La₂Sc₃Fe₆Pt₃S₄ (Amm2)
functional: ML-r2SCAN meta-GGA
interband ε2 (1.5 eV): 20.5

Ba₅Ti₂N₆ (P1̄)
functional: ML-r2SCAN meta-GGA
distance to the next valence band: 0.011 eV